# Estimates from a network trained on simulations for possibly hypothetical materials (not calculations)

## amorphous Bi93Mo7 oxide
ML-r²SCAN+rVV10 results
remark: a learned potential made the glass
modulus of elasticity in tension: 40.7 GPa

## amorphous In77N23 oxide
ML-r²SCAN+rVV10 results
remark: a learned potential made the glass
modulus of elasticity in tension: 98 GPa

## amorphous lanthanum silicon gallium oxide (La$_{0.45}$Si$_{0.36}$Ga$_{0.19}$O$_{1.68}$)
ML-r²SCAN+rVV10 results
remark: a learned potential made the glass
modulus of elasticity in tension: 79 GPa

## amorphous zinc tin gallium oxide (Zn$_{0.56}$Sn$_{0.25}$Ga$_{0.19}$O$_{1.345}$)
ML-r²SCAN+rVV10 results
remark: a learned potential made the glass
modulus of elasticity in tension: 108 GPa